Within ML-r2SCAN, triclinic Ba3In5Cu3Te4S6 (P-1, #2) is found to have a density of 5.33 g/cm³.
Within ML-r2SCAN+rVV10, hexagonal Ba4Zn3CuPt4 (P6_3/mmc, #194) is found to have a spin-orbit-corrected formation energy per atom of -0.62 eV per atom.
Within ML-r2SCAN, of the electrons alone, at long wavelengths, zinc-blende strontium selenide is found to have a birefringence δ of 0.000.
Within ML-r2SCAN+rVV10, P63/mmc Al5C3N(0001) on F-43m GaAs(111)B is found to have an interface dipole Δ of -1.08 eV.
monoclinic MgSc3Ti2N6 (C2/m, #12) was studied in ML-r2SCAN, where its minimum plasma energy ħω_p equals 3.43 eV.
monoclinic InCrO3 (Cm, #8) was studied in ML-r2SCAN+U and HSE06, where its below-gap reflectance equals 0.129.
trigonal CaZn2As2(0001)/β-TeO3(01-12) was studied in ML-r2SCAN+rVV10 with HSE06 band edges, where its conduction band step from the substrate to the film equals 1.09 eV.
Within ML-r2SCAN, hexagonal Sc3CuSnO7 (P6_3, #173) is found to have a binding energy of the hole polaron of 318 meV.